Surrogate-model predictions

* I4/mmm WSi2(001) on P21/m ZrTe3(001): surrogate r2SCAN+rVV10 work of separation 0.94 J/m²
* orthorhombic YGe₃ (010)/rhombohedral RbLaO₂ (101̄4) interface: surrogate r2SCAN+rVV10 (remark: this method failed a lab check: work of separation) work of separation 1.6 J/m²